NaTaO3/CaTiO3 heterostructure on CaZr0.75Ti0.25O3(001)
functional: an ML model of a dielectric-dependent hybrid+SOC
remark: this method failed a lab check
electron barrier from the first layer into the second layer: -0.18 eV